Estimated by a model fitted to DFT

zinc-blende GaAs, As_Ga substitutional defect directly beside K occupying one Ga site by estimated HSE06 (remark: shallow levels aren't counted) => ε(+1/0) − E_V 0.24 eV
zinc-blende ZnSe, Si_Zn-Si_Zn complex by ML-estimated HSE06 => stabilization energy of the pair in Si_Zn(+2) + Si_Zn(+2) → Si_Zn–Si_Zn(+4) -1.38 eV
diamond-cubic Ge, Sn_Ge-Fe_i pair by estimated HSE06 => reaction energy gain for Sn_Ge(0) + Fe_i(+1) → Sn_Ge–Fe_i(+1) 0.04 eV
wurtzite GaN in P63mc, hafnium at a gallium site beside arsenic on the nitrogen site by ML-HSE06 => charge-conserving binding energy for As_N(+1) + Hf_Ga(+1) → As_N–Hf_Ga(+2) -0.53 eV
α-Al2O3, Mo interstitial carrying total charge +1 by ML-predicted r2SCAN => migration barrier 2.89 eV
cubic In2O3, vacant In site next to a Li interstitial by estimated HSE06 => reaction energy gain for v_In(-3) + Li_i(+1) → v_In–Li_i(-2) 2.63 eV
monoclinic HfO2, substitutional C on the Hf sublattice next to substitutional Ta on the Hf sublattice by ML-predicted HSE06 => energy released by the reaction C_Hf(+1) + Ta_Hf(+1) → C_Hf–Ta_Hf(+2) 0.29 eV
wurtzite AlN, substitutional Ag on the Al sublattice paired with a missing N atom by surrogate HSE06 => binding energy of the 0 complex 2.81 eV
zinc-blende GaP, S at a site normally held by P next to the Cr interstitial by surrogate HSE06 (remark: shallow levels aren't counted) => +2/+1 charge-state transition energy above the VBM 0.77 eV
InGaZnO4 in P2/m, one Ca atom in place of a host Ga atom and the Hf-on-In substitution on neighbouring sites, an ordered alloy by surrogate HSE06 (remark: shallow levels aren't counted) => +1/0 level relative to the VBM 0.28 eV
SiC in P63mc, nickel migration by the interstitial mechanism, 4H, charge +2 by surrogate r2SCAN => activation energy for migration 2.39 eV
rutile TiO2, Ni(i) in the +4 charge state by ML-estimated r2SCAN => energy barrier for diffusion (excluding formation) 1.86 eV